MnCr2Te4(111) surface [Fd-3m, No. 227] | ML-r2SCAN | surface energy per unit area: 0.59 J/m2
NaHf2S3(11-22) surface [P63/mmc, No. 194] | ML-r2SCAN | surface energy per unit area: 0.80 J/m2
Nb2Pd9Ga(113) surface [P4/mmm, No. 123] | ML-r2SCAN | surface energy per unit area: 1.63 J/m2
CoB2 (cobalt diboride) [R-3m, No. 166], (01-111) surface plane | ML-r²SCAN+rVV10 | surface energy per unit area: 2.40 J/m2